Estimates for ideal, clean interfaces

Hf₂Ge(112)/iridium(111) was studied in surrogate r²SCAN+rVV10, where its interface separation energy equals 4.8 J/m2.
nickel monosilicide (011)/lutetium(101̄1) was studied in surrogate r²SCAN+rVV10, where its interface separation energy equals 3.7 J/m2.
Within surrogate r²SCAN+rVV10, Cu₂CdSnTe₄(001)/cesium germanium iodide (112̄0) is found to have an interface separation energy of 0.2 J/m2.
Pm-3m MgAu(110) on R-3 ScCl3(0001) was studied in surrogate r²SCAN+rVV10 (remark: this method failed a lab check: work of separation), where its interface separation energy equals 0.3 J/m2.
aluminum diboride (101̄2)/silver gallium telluride (110) was studied in surrogate r²SCAN+rVV10 (remark: this method failed a lab check: work of separation), where its interface separation energy equals 1 J/m2.
a cerium(111) coating on baddeleyite-type zirconia(1̄11) was studied in surrogate r²SCAN+rVV10 (remark: this method failed a lab check: a work of adhesion's change between two substrates), where its work of interfacial separation per unit area equals 1.8 J/m2.
Within surrogate r²SCAN+rVV10, a cerium(111) coating on diniobium carbide (0001) (remark: this method has passed no lab check, and failed one on pairs that react) is found to have a work of interfacial separation per unit area of 3.3 J/m2.
lead(100)/TaRu(110) was studied in surrogate r²SCAN+rVV10, where its interface separation energy equals 2.4 J/m2.
Within surrogate r²SCAN+rVV10, CuRhO₂(101̄4)/aluminum antimonide (110) is found to have an interface separation energy of 2.1 J/m2.
Within surrogate r²SCAN+rVV10, molybdenum monoboride (001)/holmium nitride (100) (remark: this method failed a lab check: work of separation) is found to have an interface separation energy of 2 J/m2.
Within surrogate r²SCAN+rVV10, P4/nmm InBi(001) on Pm-3m ZrIr3(111) is found to have an interface separation energy of 2.5 J/m2.
Within surrogate r²SCAN+rVV10, calcium pyrotantalate (100)/barium hexafluorotitanate (101̄0) is found to have an interface separation energy of 0.8 J/m2.
nickel monoboride (010)/Cu₂ZnGeTe₄(100) was studied in surrogate r²SCAN+rVV10 (remark: this method failed a lab check: work of separation), where its interface separation energy equals 1.3 J/m2.
I41md NbAs(001) on R-3m CuRhO2(01-12) was studied in surrogate r²SCAN+rVV10 (remark: this method failed a lab check: work of separation), where its interface separation energy equals 3.8 J/m2.
lithium arsenide (0001)/magnesium bromide (0001) was studied in surrogate r²SCAN+rVV10, where its interface separation energy equals 0.3 J/m2.
Within surrogate r²SCAN+rVV10, zirconium disulfide (0001)/bismuth telluride (0001) is found to have an interface separation energy of 0.2 J/m2.
Within surrogate r²SCAN+rVV10, tantalum disilicide (101̄0)/neodymium(0001) is found to have an interface separation energy of 3.1 J/m2.
niobium tetratelluride (100)/diplatinum silicide (101) was studied in surrogate r²SCAN+rVV10, where its interface separation energy equals 1.2 J/m2.
titanium disilicide (010) [Cmcm]/K₂MgH₄(001) was studied in surrogate r²SCAN+rVV10 (remark: this method failed a lab check: work of separation), where its interface separation energy equals 0.6 J/m2.
Within surrogate r²SCAN+rVV10, lanthanum oxyorthosilicate (100)/cesium hexachlorostannate (100) is found to have an interface separation energy of 0.3 J/m2.
Within surrogate r²SCAN+rVV10, silica(101) [I4̄2d]/zinc fluoride (101) is found to have an interface separation energy of 2.4 J/m2.
Within surrogate r²SCAN+rVV10, ThNi₂(101̄1)/magnesium(101̄0) is found to have an interface separation energy of 2.1 J/m2.
trivanadium silicide (100)/palladium(111) was studied in surrogate r²SCAN+rVV10, where its interface separation energy equals 4.9 J/m2.
PdCoO₂(0001)/Ti₃InN(111) was studied in surrogate r²SCAN+rVV10, where its interface separation energy equals 5.5 J/m2.
trivanadium silicide (110)/silver metagermanate (001) was studied in surrogate r²SCAN+rVV10 (remark: this method failed a lab check: work of separation), where its interface separation energy equals 4 J/m2.
SrTl(110)/BaAu₂O₄(110) was studied in surrogate r²SCAN+rVV10 (remark: this method failed a lab check: work of separation), where its interface separation energy equals 2.9 J/m2.